Machine-learning estimates, not calculations

Within estimated r²SCAN+rVV10, the orthorhombic Ni3B(010)/cubic MgAu(100) interface is found to have a work of separation W_sep of 3.33 J/m2.

Within estimated r²SCAN+rVV10, the cubic FeCo(110)/tetragonal CuInS2(101) interface (remark: this method failed a lab check: work of separation) is found to have a work of separation W_sep of 2.12 J/m2.